| Formula | Space group | Theory | Interband ε2 at 0.75 eV |
|---|---|---|---|
| Sc4SnSb2Se | P3m1 | ML-r2SCAN+rVV10 | 19 |
| Zr₆NbAl₁₇Ni₉ | P4/mmm | ML-r²SCAN | 43 |
| NdAl₂CoRh₄ | Pm | ML-r²SCAN | 40 |
| AgGaZn₆ | P4/mmm | ML-r²SCAN | 82 |